Estimates, from a fitted model

Columns: ML-estimated Debye temperature Θ_D [K]; ML-estimated average atomic volume [Å^3]
TaGaH | 346 11.81
Be2Yb | 354 15.62
AsPtSe | 263 18.74
GaSnTe3 | 165 31.8
Gd5Pd (I4/mcm, tetragonal) | 170 29.7
LaNi1.84Be0.16Sb2 | 282 20.0
LaSnW | 201 24.9
Sn0.04Ge0.96Se (Pnma, orthorhombic) | 217 23.3
AsGdMnS | 250 22.1
Mn3.3Sn0.7 | 332 14.60
Rh0.7Ni0.3H5C6Se | 259 11.79
HoIn5Pt | 218 22.9
B12Ta | 861 7.54
BiPd2Yb | 155 19.59
GaLaPd | 202 21.8
LaPt3Si2 | 280 17.48